1. hexagonal Ce3FeInS7 (space group P6_3): ML-r2SCAN+rVV10 isotopically pure average lattice thermal conductivity at 300 K (r2SCAN, BTE) 0.86 W/mK
2. tetragonal Mg3Ga2O6 (space group I4/mmm), Mg vacancy hopping, ion charge: 2, path: the easiest: ML-r2SCAN on a learned potential's paths migration energy barrier 0.69 eV
3. (42-1) monoclinic Ta6MoO8 surface (space group C2/m): ML-DFT (r2SCAN) specific surface energy 1.48 J m-2
4. tetragonal Co3Rh4Pt (space group P4/mmm), Rh vacancy hopping, path: the easiest: ML-r2SCAN on a learned potential's paths migration energy barrier 1.59 eV
5. trigonal AlZnCdAgS4 (space group P-31m): ML-DFT (r2SCAN) high-frequency dielectric constant ε_∞ (r2SCAN) 5.95
6. monoclinic AsS2 (space group P2_1), H(i) center, in the growth that favours it most: ML-r2SCAN+rVV10 with HSE06 band edges (remark: further charges may be stable) energy of defect formation with the Fermi level at the gap centre 1.26 eV
7. cubic Ta3S (space group Pm-3m): ML-DFT-PBEsol electrical resistivity at 300 K 26.2 μΩ·cm
8. GaAs0.125Sb0.875/Zn0.375Cd0.625S0.3125Se0.6875 heterojunction grown on In0.375Al0.625As(001): ML-HSE06 with spin–orbit coupling (remark: this method failed a lab check) valence band offset of GaAs0.125Sb0.875 with respect to Zn0.375Cd0.625S0.3125Se0.6875 1.75 eV